Learned estimates of DFT results for real and hypothetical materials (not calculations).

Q: What does ML-r²SCAN+rVV10 give for SrYAlTiO$_6$ in P2$_1$, #4?
A: The lattice contribution to the thermal conductivity at 300 K (directional average, single isotope per element, r2SCAN + BTE) is 5 W/(m·K).

Task: estimate the ML-r²SCAN+rVV10 result for Ba$_3$AsN in Pnma, #62 (at a temperature of 300 K).
Answer: isotope-pure lattice thermal conductivity (LTC) 0.9 W/(m·K)

Task: estimate the ML-DFT-r2SCAN result for Ca$_2$InVO$_6$ in P2$_1$/c, #14 (at a temperature of 300 K).
Answer: isotope-pure lattice thermal conductivity (LTC) 3.2 W/(m·K)

Task: estimate the ML-DFT-r2SCAN result for Sr7CaGa16P16 in Pbam (at 300 K).
Answer: isotope-pure lattice thermal conductivity (LTC) 4 W/(m·K)

Q: What does ML-r²SCAN+rVV10 give for K2MnCr2S6 in Cmm2 (at 300 K)?
A: The isotope-pure lattice thermal conductivity (LTC) is 4 W/(m·K).

Q: What does ML-DFT-r2SCAN give for BaAcAl$_3$O$_7$ in Cmm2, #35 (at a temperature of 300 K)?
A: The isotope-pure lattice thermal conductivity (LTC) is 4 W/(m·K).

Task: estimate the ML-DFT-r2SCAN result for Sr$_9$Ca$_{17}$BeO$_{27}$ in R3m, #160 (at a temperature of 300 K).
Answer: isotope-pure lattice thermal conductivity (LTC) 5 W/(m·K)

Q: What does ML-DFT-r2SCAN give for Re$_2$Mo$_3$P$_5$O$_{25}$ in Fdd2, #43 (at a temperature of 300 K)?
A: The isotope-pure lattice thermal conductivity (LTC) is 1.3 W/(m·K).

Task: estimate the ML-DFT-r2SCAN result for Sc$_4$SiO$_8$ in C2/m, #12 (at a temperature of 300 K).
Answer: isotope-pure lattice thermal conductivity (LTC) 7 W/(m·K)

Q: What does ML-DFT-r2SCAN give for Sc$_4$Hf$_3$O$_{12}$ in C2/m, #12 (temperature: 300)?
A: The lattice contribution to the thermal conductivity at 300 K (directional average, single isotope per element, r2SCAN + BTE) is 4 W/(m·K).

Q: What does ML-DFT-r2SCAN give for Sr$_3$GdRhO$_6$ in R-3c, #167 (at a temperature of 300 K)?
A: The isotope-pure lattice thermal conductivity (LTC) is 5 W/(m·K).

Q: What does ML-r²SCAN+U give for Ta$_3$Mn$_7$Ge$_6$SO$_{31}$ in C2/m, #12 (at a temperature of 300 K)?
A: The isotope-pure lattice thermal conductivity (LTC) is 6 W/(m·K).

Task: estimate the ML-DFT-r2SCAN result for SrLaCuO$_2$(BO$_3$) in P4bm, #100 (at a temperature of 300 K).
Answer: isotope-pure lattice thermal conductivity (LTC) 3.1 W/(m·K)

Q: What does ML-r²SCAN+rVV10 give for ordered Sr$_{0.5}$Ca$_{0.5}$Se in R-3m, #166 (at a temperature of 300 K)?
A: The isotope-pure lattice thermal conductivity (LTC) is 10 W/(m·K).

Q: What does ML-DFT-r2SCAN give for AgBe35O36 in Cm?
A: The lattice contribution to the thermal conductivity at 300 K (directional average, single isotope per element, r2SCAN + BTE) is 28 W/(m·K).

Q: What does ML-DFT-r2SCAN give for Ag4P2S7 in C2/c?
A: The lattice contribution to the thermal conductivity at 300 K (directional average, single isotope per element, r2SCAN + BTE) is 0.4 W/(m·K).

Q: What does ML-DFT-r2SCAN give for TlNb$_3$O$_8$ in Immm, #71 (at a temperature of 300 K)?
A: The isotope-pure lattice thermal conductivity (LTC) is 1.6 W/(m·K).

Task: estimate the ML-DFT-r2SCAN result for Nd$_2$Ga$_2$Se$_2$O$_7$ in Pna2$_1$, #33 (at a temperature of 300 K).
Answer: isotope-pure lattice thermal conductivity (LTC) 2.4 W/(m·K)

Task: estimate the ML-r²SCAN+rVV10 result for Ca$_4$OCl$_6$ in P6$_3$mc, #186 (at a temperature of 300 K).
Answer: isotope-pure lattice thermal conductivity (LTC) 1.1 W/(m·K)

Task: estimate the ML-DFT-r2SCAN result for ZnB2GeN4 in P-1, #2.
Answer: lattice contribution to the thermal conductivity at 300 K (directional average, single isotope per element, r2SCAN + BTE) 39 W/(m·K)

Task: estimate the ML-r²SCAN+rVV10 result for Rb$_4$Cd$_2$Sn$_2$PbSe$_9$ in P-3m1, #164 (temperature: 300).
Answer: lattice contribution to the thermal conductivity at 300 K (directional average, single isotope per element, r2SCAN + BTE) 0.5 W/(m·K)

Task: estimate the ML-DFT-r2SCAN result for CdZn$_2$S$_3$ in Cc, #9.
Answer: lattice contribution to the thermal conductivity at 300 K (directional average, single isotope per element, r2SCAN + BTE) 11 W/(m·K)

Q: What does ML-DFT-r2SCAN give for AlB$_3$C$_3$ in P2/m, #10 (temperature: 300)?
A: The lattice contribution to the thermal conductivity at 300 K (directional average, single isotope per element, r2SCAN + BTE) is 57 W/(m·K).

Q: What does ML-r²SCAN+rVV10 give for GaSiTe$_3$ in R-3, #148 (temperature: 300)?
A: The lattice contribution to the thermal conductivity at 300 K (directional average, single isotope per element, r2SCAN + BTE) is 1.3 W/(m·K).